Estimates, from a fitted model

For each compound: ML-estimated enthalpy of formation [eV/atom]; ML-estimated bulk modulus B [GPa]; ML-estimated thermal expansion coefficient [10⁻⁶ K⁻¹]; ML-estimated Debye temperature [K]
KReS4 -0.67, 16, 30, 170
MnCd3 0.03, 61, 24, 224
Dy2Si4N6C -1.40, 160, 4.1, 637
Al4GeSe7 -0.95, 32, 10, 248
Ca6Ta2C2O15 -3.01, 100, 13, 433
Ce0.27Gd0.73 -0.08, 32, 11, 159
P2Ni3 [Pn-3m, #224] -0.52, 180, 12, 405
ZnK2F6 -2.33, 29, 28, 270